Values estimated by a neural network for materials that may not exist:

When FeLuO2 (space group R-3m) (at 300 K) is calculated with ML-r2SCAN meta-GGA, the lattice thermal conductivity is 13.5 W m⁻¹ K⁻¹.

When CaFe2O4 (space group Fd-3m) (at 300 K) is calculated with ML-r2SCAN meta-GGA, the lattice thermal conductivity is 7.0 W m⁻¹ K⁻¹.

When Zn3MoO6 (space group Cm, monoclinic) (at 300 K) is calculated with ML-r2SCAN meta-GGA, the lattice thermal conductivity is 1.77 W m⁻¹ K⁻¹.

When Rb5MgSbO6 (space group P-31c, trigonal) (at 300 K) is calculated with ML-r2SCAN meta-GGA, the lattice thermal conductivity is 1.74 W m⁻¹ K⁻¹.

We ran ML-r2SCAN meta-GGA on CrY3S6 (space group P-1, triclinic) (at 300 K) and found that its lattice thermal conductivity is 3.18 W m⁻¹ K⁻¹.

We ran ML-r²SCAN+U+rVV10 on CrF4 (space group P21/c) (at 300 K) and found that its lattice thermal conductivity is 2.39 W m⁻¹ K⁻¹.

We ran ML-r2SCAN meta-GGA on Ba6AsNF6 (space group P2) (at 300 K) and found that its lattice thermal conductivity is 1.14 W m⁻¹ K⁻¹.

We ran ML-r2SCAN meta-GGA on SiSe (space group P-6m2, hexagonal) (at 300 K) and found that its lattice thermal conductivity is 13.3 W m⁻¹ K⁻¹.

When Cu3(VO4)2 (space group Cmce, orthorhombic) (at 300 K) is calculated with ML-r²SCAN+U, the lattice thermal conductivity is 4.9 W m⁻¹ K⁻¹.

We ran ML-r²SCAN+rVV10 on KPdAsS4 (space group P4_2/mnm, tetragonal) (at 300 K) and found that its lattice thermal conductivity is 0.94 W m⁻¹ K⁻¹.

We ran ML-r2SCAN meta-GGA on BaLa2O4 (space group Cmcm) (at 300 K) and found that its lattice thermal conductivity is 3.29 W m⁻¹ K⁻¹.

When MgZn3Pt4F24 (space group P2_1, monoclinic) (at 300 K) is calculated with ML-r2SCAN meta-GGA, the lattice thermal conductivity is 2.15 W m⁻¹ K⁻¹.

When CsSiH (space group P2_1/m, monoclinic) (at 300 K) is calculated with ML-r²SCAN+rVV10, the lattice thermal conductivity is 1.81 W m⁻¹ K⁻¹.

When LiMn(SeO4)F (space group P-1, triclinic) (at 300 K) is calculated with ML-r²SCAN+U, the lattice thermal conductivity is 2.34 W m⁻¹ K⁻¹.

We ran ML-r²SCAN+rVV10 on SnBi6Te10 (space group R-3m, rhombohedral) (at 300 K) and found that its lattice thermal conductivity is 1.23 W m⁻¹ K⁻¹.

When CaTiO3 (space group Pbcn, orthorhombic) (at 300 K) is calculated with ML-r2SCAN meta-GGA, the lattice thermal conductivity is 3.9 W m⁻¹ K⁻¹.

We ran ML-r2SCAN meta-GGA on BaTl2O4 (space group Pnma, orthorhombic) (at 300 K) and found that its lattice thermal conductivity is 3.01 W m⁻¹ K⁻¹.

We ran ML-r²SCAN+rVV10 on NaLiErBr5 (space group P1, triclinic) (at 300 K) and found that its lattice thermal conductivity is 0.52 W m⁻¹ K⁻¹.

We ran ML-r2SCAN meta-GGA on Cu3TaSe4 (space group P-43m, cubic) (at 300 K) and found that its lattice thermal conductivity is 5.3 W m⁻¹ K⁻¹.

When ThSnTe3 (space group P-1) (at 300 K) is calculated with ML-r²SCAN+rVV10, the lattice thermal conductivity is 0.80 W m⁻¹ K⁻¹.

When Sm2Be2TiO7 (space group P2/c, monoclinic) (at 300 K) is calculated with ML-r2SCAN meta-GGA, the lattice thermal conductivity is 5.2 W m⁻¹ K⁻¹.

When Ba6TiSiO10 (space group Cm, monoclinic) (at 300 K) is calculated with ML-r2SCAN meta-GGA, the lattice thermal conductivity is 1.10 W m⁻¹ K⁻¹.

When K2TiNbRuNO10 (space group C222, orthorhombic) (at 300 K) is calculated with ML-r2SCAN meta-GGA, the lattice thermal conductivity is 1.32 W m⁻¹ K⁻¹.

We ran ML-r²SCAN+rVV10 on KErCl4 (space group P2/c) (at 300 K) and found that its lattice thermal conductivity is 0.68 W m⁻¹ K⁻¹.

When K3BaAl2SbO7 (space group P2_1, monoclinic) (at 300 K) is calculated with ML-r2SCAN meta-GGA, the lattice thermal conductivity is 1.09 W m⁻¹ K⁻¹.

We ran ML-r²SCAN+rVV10 on Cs2Rb4Ge2Te15P (space group P-1, triclinic) (at 300 K) and found that its lattice thermal conductivity is 0.37 W m⁻¹ K⁻¹.

We ran ML-r2SCAN meta-GGA on Gd5B4N9 (space group Pbcm, orthorhombic) (at 300 K) and found that its lattice thermal conductivity is 2.47 W m⁻¹ K⁻¹.

We ran ML-r2SCAN meta-GGA on K3Al2(PO4)3 (space group P2_1, monoclinic) (at 300 K) and found that its lattice thermal conductivity is 0.89 W m⁻¹ K⁻¹.

We ran ML-r²SCAN+rVV10 on SrZn2As2 (space group P-3m1, trigonal) (at 300 K) and found that its lattice thermal conductivity is 5.3 W m⁻¹ K⁻¹.

We ran ML-r²SCAN+U+rVV10 on Rb2Mn9BrCl20 (space group P3, trigonal) (at 300 K) and found that its lattice thermal conductivity is 0.71 W m⁻¹ K⁻¹.

When beta-Zr2O(PO4)2 (at 300 K) is calculated with ML-r2SCAN meta-GGA, the lattice thermal conductivity is 5.3 W m⁻¹ K⁻¹.

We ran ML-r²SCAN+U on Ni9Ge3Pt2O16 (space group Fdd2, orthorhombic) (at 300 K) and found that its lattice thermal conductivity is 7.8 W m⁻¹ K⁻¹.